Machine-learning estimates, not calculations

## monoclinic HfO2, Cu_Hf-La_Hf complex
surrogate HSE06 results
binding energy (positive if they attract) (Cu_Hf(0) + La_Hf(-1) → Cu_Hf–La_Hf(-1)): 1.28 eV